6H-perovskite Ba3CoSb2O9, (0001) surface by ML-r²SCAN+U -> surface energy 0.92 J m-2